Values estimated by a neural network for possibly hypothetical materials (not simulated directly):

When the (010) surface of CuBi3 (Imm2) is calculated with ML-DFT (r2SCAN), the r²SCAN ΔE_ads(Cl) is -0.4 eV. We ran ML-r²SCAN, quasi-harmonic to first order on NbRuCuSi2 (I4mm) and found that its average linear CTE at 300 K (r2SCAN) is 8 10⁻⁶/K. When IrGa on SiGe(001) is calculated with ML-r²SCAN with HSE06 band edges (remark: this method failed a lab check), the n-SBH is 0.8 eV. When the (131) surface plane of Fe₃Zn₂Al (C2/m) is calculated with ML-DFT (r2SCAN), the surface energy is 1.7 J/m^2.